Rough figures, taken from calculations and perturbed at random.

Evaluating the (+/-) CTL above the VBM for $\mathrm{F_{i}}$ in 4H-silicon carbide with approximate HSE06 gives 1.21 eV.
The approximate r²SCAN+rVV10 result for the work of separation (WoS) of R-3m CdCN$_{2}$(11-20) on a Pmc2$_{1}$ AlInN$_{2}$(100) [wurtzite (11-20)] substrate is about 1.5 J/m².
For the conduction band offset of InAs with respect to GaSb of the InAs/GaSb(001) interface, approximate HSE06 yields -0.98 eV.
The value we adopt for the approximate HSE06 E$_{b}$ for $\mathrm{Al_{Zn}}$[+] + $\mathrm{Si_{Ga}}$[+] ⇌ ($\mathrm{Al_{Zn}}$–$\mathrm{Si_{Ga}}$)[2+] (energy released on pairing) of Al on Zn's site next to Si on Ga's site in InGaZnO4 (P2/m, an ordered alloy) is 0.04 eV.
Property: valence band offset of Ge with respect to Hg$_{0.4375}$Zn$_{0.5625}$S$_{0.875}$Se$_{0.125}$; system: Ge/Hg$_{0.4375}$Zn$_{0.5625}$S$_{0.875}$Se$_{0.125}$, (110) orientation, at the in-plane lattice constant of GaAs; approximate HSE06+SOC value: 1.45 eV.
Within approximate r²SCAN, the maximum E$_{saddle}$ among steps that move the dopant for diffusion of the $\mathrm{Nb_{Ag}}$-$\mathrm{Va_{Ag}}$ complex in fcc elemental silver comes to about 1.27 eV.
The short answer is that the approximate r²SCAN E$_{m}$ along [0 0 1] for $\mathrm{Si_{i}}$ migration in polar orthorhombic hafnia (q = +4) is 1.34 eV.
Estimated valence band offset of HfS$_{2}$ with respect to Sb$_{2}$Te$_{2}$Se for a vertical Sb$_{2}$Te$_{2}$Se/HfS$_{2}$ heterostructure of monolayers (remark: this method failed a lab check: barrier for holes) (approximate r²SCAN+rVV10 with HSE06 band edges): about -1.3 eV.
For $\mathrm{C_{O}}$-$\mathrm{Si_{Hf}}$ in monoclinic hafnia, approximate r²SCAN gives the E$_{b}$ for $\mathrm{C_{O}}$[4+] + $\mathrm{Si_{Hf}}$[0] ⇌ ($\mathrm{C_{O}}$–$\mathrm{Si_{Hf}}$)[4+] (energy released on pairing) as 2.8 eV.
Our approximate HSE06 estimate of the E$_{b}$ for neutral pair from neutral constituents (energy released on pairing) for $\mathrm{F_{O}}$-$\mathrm{H_{i}}$ in tetragonal STO (I4/mcm) (remark: sensitive to the host's soft mode; the perfect host can distort, which the reference lacks) is about -0.28 eV.
